Estimates, from a fitted model

# ML-estimated indentation hardness [GPa]; ML-estimated heat of formation [eV/atom]; ML-estimated incompressibility [GPa]
Pb2Bi2Se2Ti3: 1.88 -0.62 57
Hf5Si4: 12.1 -0.9 154
Tb4MnGa9.25Ge2.75: 4.47 -0.57 83
YbSr2Bi2: 1.69 -1.0 36.2
CaMg(GeO3)2: 7.2 -2.6 107
Rb6Ni3Pt3C8: 3.20 -0.02 38.7
Hf3C2Br: 9.3 -1.3 159
Tb2AuN: 5.1 -1.2 119